Estimates for ideal, clean interfaces

When InBi(001) on a Ba2OTe(001) substrate is calculated with ML-predicted r2SCAN+rVV10 (remark: this method failed a lab check: work of separation), the separation work is 0.4 J m-2.
We ran ML-predicted r2SCAN+rVV10 on Pb(111) on a Mg2Si(110) substrate (remark: this method failed a lab check: work of separation) and found that its separation work is 1 J m-2.
We ran ML-predicted r2SCAN+rVV10 on RbAlF4(111) on a BaTe(100) substrate and found that its separation work is 0.4 J m-2.
When Tc(0001) on a SrSb2O6(11-20) substrate is calculated with ML-predicted r2SCAN+rVV10 (remark: this method failed a lab check: work of separation), the separation work is 2.8 J m-2.
We ran ML-predicted r2SCAN+rVV10 on Sn(100) on a MoP(10-10) substrate and found that its separation work is 1.4 J m-2.
We ran ML-predicted r2SCAN+rVV10 on NdHg(110) on a PrMg(100) substrate and found that its separation work is 2 J m-2.
When Cu2ZnGeTe4(001) on a KAuO2(010) substrate is calculated with ML-predicted r2SCAN+rVV10, the separation work is 0.5 J m-2.
When Ta5Ge3(110) on a ScPtSb(110) substrate is calculated with ML-predicted r2SCAN+rVV10 (remark: this method failed a lab check: work of separation), the separation work is 2.9 J m-2.
When Zr5Te4(100) on a RbSmO2(10-14) substrate is calculated with ML-predicted r2SCAN+rVV10 (remark: this method failed a lab check: work of separation), the separation work is 0.5 J m-2.
We ran ML-predicted r2SCAN+rVV10 on RhTe(10-11) on a Co2B(211) substrate and found that its separation work is 3.1 J m-2.
We ran ML-predicted r2SCAN+rVV10 on Pnma Cr3C(010) on P63mc CdBr2(0001) [4H polytype] (remark: this method failed a lab check: work of separation) and found that its separation work is 0.7 J m-2.
When CsICl2(01-12) on an Al2Ge2O7(11-1) substrate is calculated with ML-predicted r2SCAN+rVV10, the separation work is 0.4 J m-2.